A fitted model's guesses for real and hypothetical materials (not simulated directly).

With ML-r2SCAN meta-GGA, we obtain for CuGa3O6(10-14) (space group R-3) a surface energy of 1.31 J/m².